amorphous germanium-selenium-sulfur (33 at.% Ge, 48 at.% Se and 19 at.% S); ML-HSE06 (remark: a learned potential made the glass); predicted E_gap (excl. tail states): 2.37 eV
Ba3Fe2H2O5 (space group Immm); ML-HSE06; predicted energy gap: 3.13 eV
Rb3GdHf2O4N2 (110) surface (space group C2/m); ML-r²SCAN; E_surf: 0.73 J/m^2
Tl2PbNpS4 (001) surface (space group P2/m); ML-r²SCAN; VBM depth below vacuum: 4.42 eV
Sr2Fe(CO3)Br5 (space group P-1); ML-r2SCAN+U; hole effective mass mp*: 4.2 m₀
Ru(0001) coating on Si2N2O(110); ML-r2SCAN+rVV10 (remark: this method failed a lab check); ideal work of separation: 2.18 J/m^2
VAsO2 (space group C2/m); ML-r2SCAN+U; G: 61 GPa
Mg3HgSe4 (space group Pmn21), point defect Cu(Mg); ML-r2SCAN+rVV10 with HSE06 band edges (remark: further charges may be stable); acceptor ionization energy (1−/0): 1.33 eV
Ba3MoO6 (space group R-3); ML-HSEsol (remark: without LO-TO splitting); highest Γ-point phonon frequency: 761 cm⁻¹
SrCaIrGa (space group R3m); ML-r²SCAN; enthalpy of formation: -0.49 eV atom⁻¹
Zr (space group P63/mmc), dilute Ti solute; ML-r²SCAN; enthalpy of solution from the pure element: 0.26 eV
K2PoO3 (space group P-3); ML-r2SCAN, without spin-orbit coupling, averaged at 300 K, over all directions; direction-averaged hole mass: 5.0 m₀
Zr2CuP (space group P21/m), Cu–Zr antisite pair, charge: 0; ML-r²SCAN; energy cost of swapping two nearby atoms: 3.62 eV
bilayer Ni2AsS2; ML-r2SCAN+rVV10 (remark: this method failed a lab check); W_sep: 0.454 J/m^2
SrSb2S4 (100) surface (space group P21/c), from the bulk band edges; ML-r2SCAN+rVV10; VBM depth below vacuum: 5.25 eV
interface between Sn3Tc and HfO2, with 4.5 interfacial O atoms per nm²; ML-r²SCAN (remark: a learned potential made the glass); unrelaxed work of separation: 1.98 J/m^2
Sc2CaFe (space group I4/mmm); ML-r²SCAN; enthalpy of formation: 0.13 eV atom⁻¹
Pnma CaTiO3(001) on C2/m Al2O3(100); ML-r2SCAN+rVV10 with HSE06 band edges; hole barrier from CaTiO3 into Al2O3: -0.66 eV
ScNiPdPtW (100) surface (space group Pmmn); an ML model of the study of adsorption in HSE06 (starting from r2SCAN's structures); S adsorption energy (HSE06): -2.60 eV
Zr6ZnMoS8 (space group C2); ML-r2SCAN+rVV10 (remark: without LO-TO splitting); highest Γ-point phonon frequency: 371 cm⁻¹
P7SbO20 (space group P1); ML-r²SCAN; electronic part of the relative permittivity (εel): 2.57
TlGd2CuS4 (space group P2/c); ML-r2SCAN and PBEsol; ε(0): 22.0
Ca6Al3Si8N18 (space group P1), (120) surface; ML-r²SCAN; VBM depth below vacuum: 4.10 eV
BeAs2 (space group C2/c), point defect N(As); ML-HSE06 (remark: further charges may be stable); acceptor ionization energy (1−/0): 0.77 eV
Hf3WC4 (space group I4/mmm), (001) surface; ML-BEEF-vdW, on RPBE's structures; BEEF-vdW adsorption energy of OH: -0.63 eV
Fe2MoO6 (space group P-1); ML-GW (G0W0 from r2SCAN); predicted energy gap: 2.91 eV
ThGe2 (130) surface (space group Cmcm); ML-r²SCAN; E_vac − EF: 3.73 eV
ZnBSbTe (space group Cc); ML-r2SCAN+rVV10; bulk modulus B: 72 GPa
Fe2NbAl (space group Fm-3m); ML-r²SCAN; electronic part of the relative permittivity (εel): 30.9
amorphous Zr-Si-Ca-O (cation ratio Zr:Si:Ca = 40:39:21); ML-r²SCAN (remark: a learned potential made the glass); static dielectric constant ε0: 12.1
rhombohedral Al2O3(0001) grown on cubic SrTe(100); ML-r2SCAN+rVV10 with HSE06 band edges; hole barrier from Al2O3 into SrTe: -3.47 eV
Hf2Ni18Mo4Pt (space group P4/mmm), Hf–Mo antisite pair, charge: 0; ML-r²SCAN; energy cost of swapping two nearby atoms: -0.27 eV